These calculated values have been blurred a little, so none is exact

Task: estimate the approximate hybrid DFT (HSE06) result for Zn on Al's site next to Zn on Al's site in alpha-Al2O3 (R-3c).
Answer: binding energy (positive means attraction) for Zn_{Al} (q = +1) + Zn_{Al} (q = +1) ⇌ (Zn_{Al}–Zn_{Al}) (q = +2) -0.19 eV

Task: estimate the approximate hybrid DFT (HSE06) result for the oxygen–tellurium complex (OAs–TeAs) in zinc-blende GaAs (remark: the host may rearrange around O_As–Te_As(0)).
Answer: binding energy (positive means attraction) for neutral defects 1.23 eV

Task: estimate the approximate hybrid DFT (HSE06) result for a complex of a vanadium-for-silicon substitution and a silicon-site vacancy in 4H-SiC (P6₃mc) (remark: vanadium_Si–v_Si can rearrange into a lower defect; v_Si can rearrange into a lower defect).
Answer: binding energy (positive means attraction) for vanadium_{Si} (q = 0) + V_{Si} (q = -1) ⇌ (vanadium_{Si}–V_{Si}) (q = -1) 0.62 eV

Task: estimate the approximate hybrid DFT (HSE06) result for the silicon–silicon complex (SiGa–SiIn) in CuAu-I ordered InGaAs₂ (P-4m2) (ordered alloy) (remark: Si_Ga–Si_In(+2) can rearrange into a lower defect).
Answer: binding energy (positive means attraction) for neutral defects 0.09 eV

Q: What does approximate hybrid DFT (HSE06) give for the calcium–nitrogen complex (CaHf–NO) in monoclinic HfO₂ (P2₁/c) (remark: the host may rearrange around Ca_Hf–N_O(+4); Ca_Hf–N_O(+4) may not be converged; the host may rearrange around Ca_Hf(0))?
A: The binding energy (positive means attraction) for Ca_{Hf} (q = 0) + N_{O} (q = +4) ⇌ (Ca_{Hf}–N_{O}) (q = +4) is 1.65 eV.

Task: estimate the approximate hybrid DFT (HSE06) result for the bismuth–silicon complex (Bi_{Si}–Siᵢ) in Si-I.
Answer: binding energy (positive means attraction) for Bi_{Si} (q = +1) + Siᵢ (q = 0) ⇌ (Bi_{Si}–Siᵢ) (q = +1) 0.1 eV

Task: estimate the approximate hybrid DFT (HSE06) result for the tantalum–hydrogen complex (Ta_{Zr}–Hᵢ) in monoclinic ZrO₂ (P2₁/c).
Answer: binding energy (positive means attraction) for Ta_{Zr} (q = +1) + Hᵢ (q = -1) ⇌ (Ta_{Zr}–Hᵢ) (q = 0) 0.35 eV

Task: estimate the approximate hybrid DFT (HSE06) result for Mg on Ga's site next to a vacancy of O in beta-Ga2O3 (C2/m).
Answer: binding energy (positive means attraction) for Mg_{Ga} (q = -1) + V_{O} (q = 0) ⇌ (Mg_{Ga}–V_{O}) (q = -1) 0.33 eV

Task: estimate the approximate hybrid DFT (HSE06) result for the selenium–vacancy complex (SeS–VS) in 2H-MoS₂.
Answer: binding energy (positive means attraction) for neutral defects 0.45 eV

Q: What does approximate hybrid DFT (HSE06) give for Hf on In's site next to W on In's site in InGaZnO4 (P2/m) (an ordered alloy)?
A: The binding energy (positive means attraction) for n-type limit, E_F = E_c is -0.06 eV.

Task: estimate the approximate hybrid DFT (HSE06) result for the boron–silicon complex (BGa–SiGa) in wurtzite GaN (P6₃mc).
Answer: binding energy (positive means attraction) for p-type limit, E_F = E_v -0.08 eV

Task: estimate the approximate hybrid DFT (HSE06) result for the aluminum–vacancy complex (AlGe–VO) in quartz-type GeO₂ (remark: a lower state of Al_Ge–v_O(+2) may be missing).
Answer: binding energy (positive means attraction) for Al_{Ge} (q = 0) + V_{O} (q = +2) ⇌ (Al_{Ge}–V_{O}) (q = +2) 0.9 eV